Estimates for ideal, clean interfaces

rock salt-structured TaN (001)–RuAl (110) interface / ML-estimated r²SCAN+rVV10 (remark: this method has passed no lab check, and failed one on pairs that react) / interface separation energy: 3.61 J/m2
cubic NdCd (111) covered by monoclinic Pd$_7$Se$_2$ (100) / ML-estimated r²SCAN+rVV10 / work of separation per unit area: 3.69 J/m2